Surrogate-model predictions

At the surrogate r2SCAN level, La migration by the vacancy mechanism in BN [F-43m] (zinc-blende, on B's site, paired with a vacancy of B, charge -3) shows a migration barrier of 4.01 eV. At the ML-estimated HSE06 level, substitutional Li on the Al sublattice paired with Te on the As site in zinc-blende AlAs (remark: shallow levels aren't counted) shows a transition level for 0/-1 relative to the VBM of 0.41 eV. According to ML-HSE06, Ga on the Sn site paired with a Na interstitial in rutile SnO2 [P42/mnm] has a binding energy of the neutral pair of 2.87 eV. According to estimated HSE06, a complex of Re substituting for Ga and a Li_i interstitial in wurtzite GaN (remark: shallow levels aren't counted) has a +4/+3 level, VBM-referenced of 0.22 eV. According to estimated HSE06, the 1NN complex of the As-on-N substitution with a vacancy left by a missing Al atom in wurtzite AlN has an energy lowering upon pairing, As_N(+3) + v_Al(+1) → As_N–v_Al(+4) of 6.4 eV. At the surrogate HSE06 level, a complex of Al at a Zn site and O at a Zn site in InGaZnO4 [P2/m] (an ordered alloy) (remark: shallow levels aren't counted) shows a E_C − ε(+1/0) of 0.56 eV. At the estimated HSE06 level, the first-neighbour pair formed by a single Mg atom replacing Ce and an empty Ce lattice site in fluorite CeO2 shows a binding energy of the neutral pair of 1.33 eV. According to ML-r2SCAN, mobile interstitial H, q = -1 in LiTaO3 (rhombohedral) has a migration barrier of 0.92 eV. At the surrogate HSE06 level, Ge on C's site next to Hf on C's site in diamond shows an energy lowering upon pairing, Ge_C(0) + Hf_C(+1) → Ge_C–Hf_C(+1) of -0.37 eV. According to ML-HSE06, the +3 state of the As interstitial in zinc-blende GaP has a migration enthalpy of 1.62 eV. At the ML-HSE06 level, interstitial C next to interstitial H in β-Si3N4 [P63/m] shows a complex binding energy for total charge +3 of -1.22 eV. According to ML-HSE06, a single Ca atom replacing Ga and one Mg atom in place of a host Ga atom side by side in beta-Ga2O3 [C2/m] has a binding energy in the neutral charge state of 0.55 eV. At the ML-predicted r2SCAN level, diffusing Mg interstitials [+2] in SiC (3C) shows a migration barrier of 2.51 eV. At the surrogate HSE06 level, a nearest-neighbor pair of interstitial Co and Ge on the Y site in cubic Y2O3 [Ia-3] shows a binding energy in the neutral charge state of 2.35 eV. At the ML-estimated HSE06 level, Mg on Si's site next to interstitial O in quartz (SiO2) [P3221] (remark: shallow levels aren't counted) shows a transition level above valence band (-1/-2) of 4.4 eV. At the surrogate HSE06 level, interstitial K beside a Ta_La substitution in hexagonal La2O3 (remark: shallow levels aren't counted) shows a position of the +2/+1 level above the VBM of 4.32 eV. At the estimated HSE06 level, an empty As lattice site paired with the P-on-Ga substitution at nearest-neighbour distance in zinc-blende GaAs shows a binding energy (positive if they attract) (P_Ga(+2) + v_As(-1) → P_Ga–v_As(+1)) of 1.36 eV. According to estimated HSE06, an interstitial Co atom and one Cl atom in an interstitial position on neighbouring sites in diamond cubic Si [Fd-3m] has a stabilization energy of the pair in Cl_i(+1) + Co_i(+1) → Cl_i–Co_i(+2) of 0.01 eV. According to surrogate HSE06, the Lu_Hf-V_Hf complex in monoclinic HfO2 [P21/c] has a binding energy of the neutral pair of 0.87 eV. According to ML-predicted HSE06, the N_O-Se_O complex in θ-Al2O3 (remark: shallow levels aren't counted) has a location of ε(0/-1) above the valence band edge of 2.92 eV. According to ML-predicted HSE06, a nearest-neighbor pair of Cu replacing a Ge atom and substitutional Al on the Ge sublattice in rutile GeO2 (remark: shallow levels aren't counted) has a thermodynamic -2/-3 level above the valence band of 1.91 eV. According to ML-HSE06, iodine hopping via vacancies in CdTe [F-43m] (zinc-blende, on Te's site, paired with a vacancy of Te, charge +1) has a long-range migration barrier of 1.73 eV. According to estimated HSE06, H at an interstitial site next to La occupying one In site in bixbyite In2O3 has a charge-neutral pair binding energy of 0.18 eV. According to estimated HSE06, the Ga_Si-Mg_Si complex in SiGe, ordered as zinc blende (the real alloy is random) has a binding energy for all-neutral constituents of 0.18 eV.